{"compound": "Cu2MoS4", "space_group": "I-42m", "method": "ML-r2SCAN+rVV10", "valence-band hole effective mass [m_e]": 1.2}
{"compound": "CuBe4AlO6", "space_group": "R-3m", "method": "ML-r2SCAN+U", "valence-band hole effective mass [m_e]": 3.0}
{"compound": "Li2MgSiTe3Se", "space_group": "Pna21", "method": "ML-r2SCAN", "valence-band hole effective mass [m_e]": 0.9}
{"compound": "Sn4SeS3", "space_group": "Pmn21", "method": "ML-r2SCAN+rVV10", "valence-band hole effective mass [m_e]": 0.4}
{"compound": "Ba2Ni(OH)6", "space_group": "P21/c", "method": "ML-r2SCAN+U", "valence-band hole effective mass [m_e]": 12}
{"compound": "Hg3BOF7", "space_group": "P-1", "method": "ML-r2SCAN", "valence-band hole effective mass [m_e]": 4}
{"compound": "In3OBr7", "space_group": "P3m1", "method": "ML-r2SCAN+rVV10", "valence-band hole effective mass [m_e]": 4}
{"compound": "SrGa2Te4", "space_group": "P4/nbm", "system": "carriers: holes", "method": "ML-HSE06 with spin-orbit coupling where it matters, averaged at 300 K, over all directions", "avg. m_h* at the HSE06 level [m_e]": 0.5}